Surrogate-model predictions.

| Compound | Space group | Functional | ε(0) |
|---|---|---|---|
| Rb3Ca3SiTe4S2 | R-3 | ML-r²SCAN and r²SCAN+rVV10 | 9.0 |
| Li2FeScTi4O12 | C2 | ML-r²SCAN+U, with HSE06's ε∞ | 30.7 |
| Ag2MgTiSe4 | Cc | ML-r²SCAN and r²SCAN+rVV10 | 10.1 |
| Cu2MgO3 | Cmc21 | ML-r2SCAN | 9.7 |
| Nd28C2O41 | P-3 | ML-r2SCAN | 17.8 |
| BeMgSn2P4 | I-4 | ML-r2SCAN | 11.5 |
| Ba3ZrRu2O9 | P63/mmc | ML-PBEsol+U | 32.2 |
| MgIn2Te2Se2 | C2 | ML-r²SCAN and r²SCAN+rVV10 | 9.8 |
| SrGe(BO3)2 | R-3 | ML-r2SCAN | 9.0 |
| ordered Ga0.25In0.75Sb | P-43m | ML-HSEsol | 15.9 |
| Fe3Al2Ge3O12 | Ia-3d | ML-r²SCAN+U, with HSE06's ε∞ | 15.5 |
| ordered Ba0.5Sr0.5WO4 | I-4m2 | ML-r2SCAN | 6.8 |
| C3H8ON2 | P21212 | ML-r²SCAN and r²SCAN+rVV10 | 3.71 |
| TbMo2SbO9 | C2/c | ML-r2SCAN | 10.3 |
| BaSr2B4TeO12 | C2/c | ML-HSE06 | 9.4 |
| La5Mn2O12 | C2 | ML-PBEsol+U | 21.6 |